Machine-learning estimates, not calculations

## bulk 2H-MoS2, fluorine in place of one sulfur atom next to tin on the molybdenum site
ML-estimated HSE06 results
pair binding energy (F_S(0) + Sn_Mo(-1) → F_S–Sn_Mo(-1)): 1.46 eV

## c-BN, C replacing a B atom paired with Mn at a B site
ML-HSE06 results
reaction energy gain for C_B(+1) + Mn_B(0) → C_B–Mn_B(+1): 0.43 eV

## β-Si3N4, B_Si-Te_N pair
estimated HSE06 results
charge-neutral pair binding energy: 5.99 eV

## wurtzite AlN, Br_N-O_N pair
estimated HSE06 results
remark: shallow levels aren't counted
position of the +1/-1 level above the VBM: 4.93 eV

## wurtzite GaN, interstitial Fe atom and interstitial F side by side
ML-estimated HSE06 results
binding energy (positive if they attract) (F_i(0) + Fe_i(+2) → F_i–Fe_i(+2)): 1.4 eV

## alpha-quartz SiO2, B_Si substitution paired with a Zn atom occupying a Si site
estimated HSE06 results
binding energy (positive if they attract) (B_Si(0) + Zn_Si(+1) → B_Si–Zn_Si(+1)): 1.23 eV

## SiGe, ordered as zinc blende (the real alloy is random), one C atom in place of a host Si atom as a nearest neighbour of K at an interstitial site
ML-estimated HSE06 results
fixed-charge binding energy (q = +1): 0.03 eV

## SnO2, mobile interstitial Fe [+4], rutile
ML-predicted r2SCAN results
migration barrier: 1.42 eV

## monoclinic ZrO2, one Fe atom in an interstitial position as a nearest neighbour of N at a site normally held by O
ML-estimated HSE06 results
remark: shallow levels aren't counted
0/-1 level, VBM-referenced: 4.02 eV

## hexagonal La2O3, Al on La's site next to interstitial C
estimated HSE06 results
remark: shallow levels aren't counted
transition level for +4/+2 relative to the VBM: 2.84 eV

## zinc-blende InP, 1NN complex of K at an interstitial site with Cu at an interstitial site
ML-HSE06 results
binding energy (positive if they attract) (Fermi level at the conduction band's bottom): -0.19 eV

## germanium, nearest-neighbour configuration of a single Cu interstitial and a single Cl interstitial
surrogate HSE06 results
binding energy of the complex formed via Cl_i(0) + Cu_i(+1) → Cl_i–Cu_i(+1): 0.29 eV